Estimates, from a fitted model

Columns: ML-estimated thermal conductivity [W/(m K)]; ML-estimated shear modulus [gigapascals]; ML-estimated average atomic volume [Å³/atom]
barium bismuth selenide (BaBi2Se4) is 0.61 18.8 30.4
gadolinium zirconium chromium oxide (GdZrCr3O8) is 2.9 104 10.86
ZrBr2 is 4.4 19.7 25.1
I0.03Br0.97Cl is 1.0 4.37 31.1
rubidium silver telluride (RbAg9Te5) is 0.20 12.1 25.3
chromium dinitride (CrN2) is 56 255 7.92
BaBe2As2 is 4.2 44.1 20.0
zirconium rubidium sulfide (ZrRb4S4) is 0.8 7.6 34.0
titanium tantalum selenide (TiTaSe3) is 2.2 41.8 20.0
holmium ytterbium oxide (Ho3Yb5O12) is 4.1 70 14.06
YNbS4 is 1.8 27.6 21.7
rubidium lead fluoride (RbPbF3) is 1.0 13.5 20.8
Mo0.9Rh0.1 is 21 107 15.36
NaLaO2 is 3.3 43.3 15.98
calcium erbium fluoride (Ca0.34Er0.038F2.66) is 1.5 7.3 15.60
neodymium magnesium selenide (Nd2MgSe4) is 1.6 23.0 27.1